At the ML-r2SCAN+U level, VCoNi2PO8 (space group P-1) shows a normalized volume derivative of the magnetic moment, (V/M)(dM/dV) of 0.1.